Estimated by a model fitted to DFT

## Fd-3m LuRh2(100) on top of Pm-3n Nb3Sn(100)
ML-estimated r²SCAN+rVV10 results
work per unit area to separate the interface into two free surfaces: 4.89 J/m^2

## Fd-3m ScNi2(100) on Fm-3m LuS(100)
ML-estimated r²SCAN+rVV10 results
work per unit area to separate the interface into two free surfaces: 2.05 J/m^2